Estimates for ideal, clean interfaces

## film of TiB2(10-12) on Ti2C(100)
estimated r2SCAN+rVV10 results
work of separation: 4.2 J/m²

## film of Ti3AlC(100) on SrS(100)
estimated r2SCAN+rVV10 results
remark: this method failed a lab check: work of separation
work of separation: 1.3 J/m²

## film of Rh2P(110) on CrB4(100)
estimated r2SCAN+rVV10 results
work of separation: 3.7 J/m²

## film of hexagonal La(0001) on NbP(103)
estimated r2SCAN+rVV10 results
work of separation: 2.9 J/m²

## film of ScNiBi(110) on Mg2Si(110)
estimated r2SCAN+rVV10 results
work of separation: 2 J/m²

## Fm-3m GeTe(111) on P-62m CaAgAs(10-10)
estimated r2SCAN+rVV10 results
work of separation: 1.2 J/m²

## film of Pt(100) on Ag2BaGeS4(110)
estimated r2SCAN+rVV10 results
remark: this method failed a lab check: work of separation
work of separation: 1.9 J/m²

## film of Sb2Te(0001) on Ca2Pt3O8(0001)
estimated r2SCAN+rVV10 results
remark: this method failed a lab check: work of separation
work of separation: 0.4 J/m²

## P63/mmc NiSb(10-11) on I-42d CuGaS2(110)
estimated r2SCAN+rVV10 results
remark: this method failed a lab check: work of separation
work of separation: 1.3 J/m²

## film of Fe(100) on BaCl2(100)
estimated r2SCAN+rVV10 results
remark: this method failed a lab check: work of separation
work of separation: 0.5 J/m²

## Zr(0001)/β-gallia-type Ga2O3(010) stack
estimated r2SCAN+rVV10 results
remark: this method failed a lab check: a work of adhesion's change between two substrates
work of separation: 4.2 J/m²

## film of MoSi2(110) on Ni3P(110)
estimated r2SCAN+rVV10 results
work of separation: 3.1 J/m²

## film of LaMg(110) on Sr3GeO(100)
estimated r2SCAN+rVV10 results
remark: this method failed a lab check: work of separation
work of separation: 0.7 J/m²

## film of Sm2O2S(0001) on Tl2O(0001)
estimated r2SCAN+rVV10 results
work of separation: 0.4 J/m²

## film of RuAl(100) on TaSb2(10-1)
estimated r2SCAN+rVV10 results
work of separation: 3.9 J/m²

## film of orthorhombic SrZrO3(001) on Pr2O2Se(01-11)
estimated r2SCAN+rVV10 results
work of separation: 1.1 J/m²

## film of Ru(10-11) on YZn(110)
estimated r2SCAN+rVV10 results
work of separation: 3.9 J/m²

## I4/mmm Hf3Te2(001) on P41212 TeO2(100)
estimated r2SCAN+rVV10 results
remark: this method failed a lab check: work of separation
work of separation: 0.2 J/m²

## film of IrO2(110) on NiCl2(0001)
estimated r2SCAN+rVV10 results
remark: this method failed a lab check: work of separation
work of separation: 0.4 J/m²

## film of AuZn(100) on HgIn(10-14)
estimated r2SCAN+rVV10 results
work of separation: 1.7 J/m²

## film of RuB2(001) on YGe(001)
estimated r2SCAN+rVV10 results
work of separation: 2.9 J/m²

## I-42d CaGeN2(110) on C2/c LaNbO4(22-1)
estimated r2SCAN+rVV10 results
work of separation: 1.9 J/m²

## film of NbP(001) on Co2MnGe(110)
estimated r2SCAN+rVV10 results
work of separation: 4.3 J/m²

## film of Cu3Au(111) on PdCoO2(0001)
estimated r2SCAN+rVV10 results
work of separation: 3.9 J/m²

## film of Y2BiO2(103) on BaMg2P2(0001)
estimated r2SCAN+rVV10 results
remark: this method failed a lab check: work of separation
work of separation: 1 J/m²

## film of FePt(100) on LaS(100)
estimated r2SCAN+rVV10 results
work of separation: 1.9 J/m²

## La(111)/AlN(10−10) stack
estimated r2SCAN+rVV10 results
remark: this method failed its lab check
work of separation: 2.4 J/m²

## film of CoGe(110) on PbBr2(001)
estimated r2SCAN+rVV10 results
remark: this method failed a lab check: work of separation
work of separation: 0.7 J/m²

## film of LaRh2(110) on hexagonal CdSe(11-20)
estimated r2SCAN+rVV10 results
remark: this method failed a lab check: work of separation
work of separation: 1.7 J/m²

## film of ferroelectric orthorhombic ZrO2(100) on CsHgF3(100)
estimated r2SCAN+rVV10 results
work of separation: 1.4 J/m²

## P4/nmm CuMnAs(001) on F-43m AlP(110)
estimated r2SCAN+rVV10 results
remark: this method failed a lab check: work of separation
work of separation: 1.8 J/m²

## film of Pd7Se4(110) on Ta4AlC3(0001)
estimated r2SCAN+rVV10 results
work of separation: 3.8 J/m²